Values estimated by a neural network (not first-principles results).

[ML-r2SCAN+rVV10] TiN(001)/α-MoB-type MoB(112) (remark: this method failed a lab check): interfacial work of separation = 2.2 J/m²
[ML-r2SCAN+rVV10] Ru(0001)/Ga2O3(0001) (corundum type) (remark: this method failed a lab check): interfacial work of separation = 1.5 J/m²
[ML-r2SCAN+rVV10] Cu(001) on Si-ended Mo3Si(110) (A15 structure) (remark: this method failed a lab check): interfacial work of separation = 3.2 J/m²
[ML-r2SCAN+rVV10] Fe(110)/ZrO2(110) (polar orthorhombic hafnia type) (remark: this method failed a lab check): interfacial work of separation = 1.9 J/m²
[ML-r2SCAN+rVV10] Cu3Au(111)/scheelite-type HfGeO4(112) (remark: this method failed a lab check): interfacial work of separation = 1.5 J/m²
[ML-r2SCAN+rVV10] Ta(110)/Fe2P-type Pd2Si(0001) (remark: this method failed a lab check): interfacial work of separation = 3.9 J/m²
[ML-r2SCAN+rVV10] V(110)/rutile-type ZnF2(110) (remark: this method failed a lab check): interfacial work of separation = 1.6 J/m²
[ML-r2SCAN+rVV10] Tl(0001) on Sc2O3(110) (bixbyite structure) (remark: this method failed a lab check): interfacial work of separation = 0.6 J/m²
[ML-r2SCAN+rVV10] Cu3Au(111)/Mo-ended A15-type Mo3Si(001) (remark: this method failed a lab check): interfacial work of separation = 3.2 J/m²
[ML-r2SCAN+rVV10] Ni(111)/Ti-ended Mn5Si3-type Ti5Si3(10−11) (remark: this method failed a lab check): interfacial work of separation = 4.3 J/m²
[ML-r2SCAN+rVV10] Ag(111)/wurtzite-type GaN(10−10) (remark: this method failed a lab check): interfacial work of separation = 1.4 J/m²
[ML-r2SCAN+rVV10] CuPd(110) on NiGe(210) (MnP structure) (remark: this method failed a lab check): interfacial work of separation = 2.9 J/m²
[ML-r2SCAN+rVV10] Pb(001) on Pt2Si(101) (ThH2 structure) (remark: this method failed a lab check): interfacial work of separation = 1.7 J/m²
[ML-r2SCAN+rVV10] Al(001)/Sn-ended 211 MAX-type Ti2SnC(0001) (remark: this method failed a lab check): interfacial work of separation = 1.7 J/m²
[ML-r2SCAN+rVV10] CuPd(110) on ZrO2-ended BaZrO3(001) (cubic perovskite structure) (remark: this method failed a lab check): interfacial work of separation = 1.3 J/m²
[ML-r2SCAN+rVV10] Pd(001) on ZrN(001) (rock salt structure) (remark: this method failed a lab check): interfacial work of separation = 3.6 J/m²